{"formula": "AlAsS4", "sg": "P-1", "xc": "ML-DFT-HSE06", "electronic permittivity": 4.58}
{"formula": "amorphous Hf66Sr34 oxide", "xc": "ML-r²SCAN+rVV10", "remark": "a learned potential made the glass", "formation energy [eV/atom]": -3.63}
{"formula": "MoAlLa", "sg": "P4/nmm", "xc": "ML-DFT-r2SCAN", "shear modulus [GPa]": 32.1}
{"formula": "Sr6Sb7O21", "sg": "R-3", "case": "(11-20) surface", "xc": "ML-r²SCAN+rVV10", "surface energy [J/m2]": 0.81}
{"formula": "PbNi3Br8", "sg": "P21/c", "xc": "ML-r²SCAN+rVV10", "predicted band gap [eV]": 1.62}
{"formula": "film of SrPd2(111) [Fd-3m] on ZrO2(11-1) [P2_1/c]", "xc": "ML-r²SCAN+rVV10", "remark": "this method failed a lab check", "work of separation [J/m²]": 1.13}
{"formula": "HfThIn2N2(0001)", "sg": "P-3m1", "xc": "ML-RPBE", "adsorption energy of N by RPBE [eV]": 0.88}
{"formula": "CoWO4·H2O", "sg": "C2/c", "xc": "ML-r²SCAN+U and HSE06", "electronic permittivity": 3.45}